- C4H11N2O6P (P21): ML-r²SCAN+rVV10 mean electron mass 9 m_e
- CdRb2Se2SnTe2 (Fmm2): ML-r²SCAN+rVV10 mean electron mass 0.4 m_e
- Ag2C2MgO6 (C2/m): ML-DFT (r2SCAN) mean electron mass 0.6 m_e
- Br3Cl3NRb8 (R-3m): ML-r²SCAN+rVV10 mean electron mass 0.6 m_e